Estimated by a model fitted to DFT

* β-Ga2O3 [C2/m], F on O's site next to interstitial Cu: ML-predicted HSE06 hybrid DFT binding energy (positive if they attract) (Fermi level at mid-gap) -0.29 eV
* zinc-blende gallium monoarsenide, O interstitial neighboring Zr on the Ga site: ML-estimated HSE06 hybrid DFT binding energy (positive if they attract) (Fermi level at the valence band's top) 0.35 eV